| Crystal | Functional | Remark | Valence band lineup (film measured from the substrate) [eV] |
|---|---|---|---|
| Fm-3m BaTe(100) on C2/m As2Te3(001) | ML-r2SCAN+rVV10 with HSE06 band edges | - | -0.21 |
| cubic GaAs (110)/orthorhombic Al4CO4 (110) heterointerface | ML-r2SCAN+rVV10 with HSE06 band edges | - | 2.13 |
| P21/c As2S3(010) on R-3m RbLaO2(10-14) | ML-r2SCAN+rVV10 with HSE06 band edges | - | -0.64 |
| monoclinic As2Se3 (010)/tetragonal Sr4As2O (101) heterointerface | ML-r2SCAN+rVV10 with HSE06 band edges | - | -0.80 |
| monoclinic Ga4GeO8 (001)/tetragonal Pb2ZrTiO6 (110) [perovskite (100)] heterointerface | ML-r2SCAN+rVV10 with HSE06 band edges | - | -1.27 |
| I4/mmm SnF4(001) on R-3 CaPtF6(11-20) | ML-r2SCAN+rVV10 with HSE06 band edges | - | -2.85 |
| orthorhombic BaB2Se6 (001)/cubic KHgF3 (100) heterointerface | ML-r2SCAN+rVV10 with HSE06 band edges | - | 0.82 |
| tetragonal Sr4As2O (001)/hexagonal AlN (10-10) heterointerface | ML-r2SCAN+rVV10 with HSE06 band edges | - | 2.01 |
| Fm-3m BaO(100) on Fd-3m Ge(110) | ML-r2SCAN+rVV10 with HSE06 band edges | - | -2.09 |
| wurtzite-derived Zn2PN3 (100)/monoclinic LuNbO4 (010) heterointerface | ML-r2SCAN+rVV10 with HSE06 band edges | - | 2.12 |
| tetragonal WO3 (001)/tetragonal HfO2 (100) heterointerface, fit 3 | ML-r2SCAN+rVV10 with HSE06 band edges | - | -1.33 |
| cubic RbBr (100)/trigonal SiO2 (01-11) heterointerface | ML-r2SCAN+rVV10 with HSE06 band edges | - | 2.35 |
| orthorhombic FeP2 (101)/trigonal Hf2N2S (0001) heterointerface | ML-r2SCAN+rVV10 with HSE06 band edges | - | 0.51 |
| Pn-3m Cu2O(110) on R3m BaTiO3(11-20) | ML-r2SCAN+rVV10 with HSE06 band edges | - | 2.44 |
| hexagonal CdSe (11-20)/cubic Mg2Sn (111) heterointerface | ML-r2SCAN+rVV10 with HSE06 band edges | - | -1.71 |
| R-3m RbHoS2(0001) on Pm-3m LaAlO3(110) | ML-r2SCAN+rVV10 with HSE06 band edges | 4f levels left out | 4.32 |